an ML model of a learned potential predicts that a-Sb8Si9Se83 has a mass density of 4.08 g/cm^3. an ML model of a learned potential gives amorphous Al63Si32Ti5 oxide a mass density of 2.66 g/cm^3. an ML model of a learned potential gives a-Sb7Ge7Si59Te27 a mass density of 4.21 g/cm^3. an ML model of a learned potential predicts that amorphous Ge38Ga10Se52 has a mass density of 4.69 g/cm^3. an ML model of a learned potential gives amorphous Al45Mg45As10 oxide a mass density of 3.02 g/cm^3. an ML model of a learned potential predicts that amorphous Sb12Si7Se72S9 has a mass density of 4.10 g/cm^3. an ML model of a learned potential predicts that a-Ge40Si10Se50 has a mass density of 4.30 g/cm^3. an ML model of a learned potential gives a-As30Al7Si8Se55 a mass density of 3.90 g/cm^3. an ML model of a learned potential predicts that amorphous 37.9La2O3-33.1TiO2-29SiO2 (mol%) has a mass density of 5.15 g/cm^3. an ML model of a learned potential predicts that a-Si0.79Sr0.21O1.172N0.412 has a mass density of 2.99 g/cm^3. an ML model of a learned potential predicts that amorphous Si86La14 oxide has a mass density of 2.75 g/cm^3. an ML model of a learned potential predicts that a-Si0.61Al0.24Sc0.15O1.203N0.401 has a mass density of 2.78 g/cm^3. an ML model of a learned potential predicts that a-Sb16Ge12Se72 has a mass density of 4.55 g/cm^3. an ML model of a learned potential predicts that a-As36Si10Ge20S34 has a mass density of 3.44 g/cm^3. an ML model of a learned potential predicts that a-Si0.52Sr0.26Ta0.22O1.255N0.396 has a mass density of 4.41 g/cm^3. an ML model of a learned potential predicts that amorphous Al51Si30Y19 oxide has a mass density of 3.18 g/cm^3. an ML model of a learned potential gives amorphous Si53Mg47 oxynitride with 39% N a mass density of 2.80 g/cm^3. an ML model of a learned potential predicts that amorphous Sb27Ga5Te68 has a mass density of 5.96 g/cm^3. an ML model of a learned potential gives amorphous Si85Al10La5 oxynitride with 28% N a mass density of 2.79 g/cm^3. an ML model of a learned potential predicts that a-Si0.41Y0.41Al0.18O1.097N0.406 has a mass density of 3.91 g/cm^3. an ML model of a learned potential gives a-Ge20As43S31Se6 a mass density of 3.74 g/cm^3. an ML model of a learned potential predicts that a-Si24As13Se63 has a mass density of 3.33 g/cm^3. an ML model of a learned potential predicts that a-Si0.83Sc0.17O1.346N0.38 has a mass density of 2.63 g/cm^3. an ML model of a learned potential predicts that a-Mg0.56Si0.38La0.06O0.842N0.378 has a mass density of 3.18 g/cm^3. an ML model of a learned potential gives amorphous Al52Ga48 oxynitride with 39% N a mass density of 3.70 g/cm^3. an ML model of a learned potential gives amorphous Se77La18Y5 oxide a mass density of 4.10 g/cm^3. an ML model of a learned potential predicts that a-As20S10Si21Te42Se7 has a mass density of 4.13 g/cm^3. an ML model of a learned potential predicts that amorphous Si14As19Te52Se15 has a mass density of 4.68 g/cm^3. an ML model of a learned potential predicts that a-Si0.92Al0.05Ta0.03O1.652N0.225 has a mass density of 2.52 g/cm^3. an ML model of a learned potential predicts that amorphous Al51Si49 oxynitride with 40% N has a mass density of 2.84 g/cm^3. an ML model of a learned potential predicts that a-Te44Se56 has a mass density of 4.98 g/cm^3. an ML model of a learned potential gives a-Sb30Ge15Ga8S40Se7 a mass density of 4.36 g/cm^3.